Surrogate-model predictions

Q: What does estimated r2SCAN+rVV10 give for F-43m ZnS(110) on I4/mmm Ba2ZrS4(001)?
A: The interface separation energy is 0.4 J/m².